These calculated values have been blurred a little, so none is exact

Formula, Symmetry, Case, Method, Remark, Result
diamond cubic elemental silicon, -, P_Si-C_Si associate, approximate HSE06, -, pairing energy for C_Si⁰ + P_Si¹⁺ + 2 e⁻ -> (C_Si-P_Si)¹⁻ (positive = bound) 0.16 eV
m-hafnium dioxide, -, V_O-S_O associate, approximate HSE06, a level of S_O–v_O may be missing, pairing energy for Fermi energy at mid-gap (positive = bound) 1.75 eV
monoclinic zirconium oxide, #14, H_i-V_Zr associate, approximate HSE06, the host may rearrange around v_Zr–H_i(+1); the host may rearrange around v_Zr(0); v_Zr can rearrange into a lower defect, pairing energy for Fermi level at the host's own trapped hole's level (positive = bound) 0.8 eV
C (carbon), #227, C_i-Mg_C associate, approximate HSE06, Mg_C–C_i(+2) has rearranged away from the named sites, pairing energy for Mg_C¹⁺ + C_i¹⁺ -> (Mg_C-C_i)²⁺ (positive = bound) 8.36 eV
θ-aluminium oxide, -, V_O-N_O associate, approximate HSE06, a lower state of N_O–v_O(+2) may be missing, pairing energy for N_O⁰ + V_O²⁺ -> (N_O-V_O)²⁺ (positive = bound) -0.16 eV
wurtzite gallium mononitride, #186, V_Ga-Zn_Ga associate, approximate HSE06, Zn_Ga–v_Ga can rearrange into a lower defect, pairing energy for Zn_Ga¹⁻ + V_Ga²⁻ -> (Zn_Ga-V_Ga)³⁻ (positive = bound) -0.81 eV